Machine-learning estimates, not calculations

1. C2/m TaSb2(10-1) on Fm-3m Yb(100): estimated r2SCAN+rVV10 work of separation 2.08 J m⁻²
2. tetragonal CuInSe$_{2}$ (101) covered by rhombohedral TlErS$_{2}$ (0001): estimated r2SCAN+rVV10 work of separation 0.23 J m⁻²
3. rhombohedral LaAlO$_{3}$ (10$\bar{1}$4) covered by tetragonal V$_{3}$S (110): estimated r2SCAN+rVV10 (remark: this method failed a lab check: work of separation) work of separation 1.79 J m⁻²
4. YB$_{2}$ (10$\bar{1}$1) (aluminium diboride structure)–Pt$_{3}$Sn (111) interface: estimated r2SCAN+rVV10 (remark: this method has passed no lab check, and failed one on pairs that react) work of separation 3.24 J m⁻²